ML estimates for materials that may not exist (not simulated directly)

Crystal, Symmetry, Method, ħω_p [eV]
Ga₄Zn₄Ag, I4/mmm, ML-r2SCAN, 9.2